Estimates, from a fitted model

For each compound: ML-estimated formation enthalpy [eV/at.]; ML-estimated volume per atom [Å³ per atom]; ML-estimated Debye characteristic temperature [kelvins]; ML-estimated thermal conductivity [W/(m K)]
Tb2NI3: -1.72 31 149 1.36
Ca2CdN2: -0.68 17.1 402 5.1
La6Ge6PbSe22: -1.19 27 203 0.68
K2MnCl4: -2.00 28 237 1.32
Se0.8Te0.2: -0.01 28 157 1.23
Bi0.5Sb1.5Te2S: -0.18 30 182 0.76
BaTiPtSe5: -1.15 25 189 0.81
AlCaFGeO4: -3.08 11.3 583 4.39
Cu3AgO2: -0.50 13.8 165 3.26
BaTbSmMg3: -0.12 32 196 7.9
CGa3: 0.05 15.3 370 18.3
Co(BF4)F: -2.69 12.5 331 2.46
FeBrO: -1.25 18.4 234 6.9
PbFe0.08Nb0.92O3 [Cm]: -2.23 13.9 312 1.21
Ca2Mn: -0.01 32 245 5.3
Zr5Ga3: -0.59 20 337 5.2